{"compound": "monoclinic Ti9PbO20", "space_group": "C2/m, monoclinic", "method": "ML-r²SCAN", "elastic modulus c66 [GPa]": 89}
{"compound": "tetragonal VNi7Sb2", "space_group": "I4/mmm, tetragonal", "method": "ML-r²SCAN", "best-axis ρλ [×10⁻¹⁶ Ω m²]": 17}